# Output of a DFT surrogate for possibly hypothetical materials

compound  space group  case  theory  remark  result
Li2PdO2  Immm  F on O's site  ML-r2SCAN with HSE06 band edges  further charges may be stable  trap level E_t − E_v (0/+1) 1.72 eV
R-3m PtCoO2(0001) on P-43m Cu3NbSe4(100)  -  -  ML-r2SCAN+rVV10 with HSE06 band edges  this method failed a lab check  n-type Schottky barrier 0.78 eV
amorphous hafnium tantalum magnesium aluminum oxide (Ta/(Hf+Ta+Mg+Al) = 0.23, Mg/(Hf+Ta+Mg+Al) = 0.18, Al/(Hf+Ta+Mg+Al) = 0.1)  -  -  ML-r2SCAN+rVV10  a learned potential made the glass  tensile modulus 133 GPa
Ti2C(100)/AgAlSe2(101) interface  -  -  ML-r2SCAN+rVV10  this method failed a lab check  work of separation 1.86 J m-2
amorphous SiO2/HfO2 gate stack with 75% Ta–25% La oxide dipole layer  -  -  ML-r2SCAN  a learned potential made the glass; this method failed a lab check; the HfO2 is largely crystalline  Vth change -0.264 V
Ba3Sb2O7  I4/mmm  (001) surface  ML-r2SCAN  -  surface energy per unit area 0.31 J m-2
Mn6 Ta5 V2  P-31m  -  ML-r2SCAN  -  shear modulus G 107 GPa
CuInO2(01-12)/BaMg2Sb2(0001) interface  -  -  ML-r2SCAN+rVV10  this method failed a lab check  work of separation 1.14 J m-2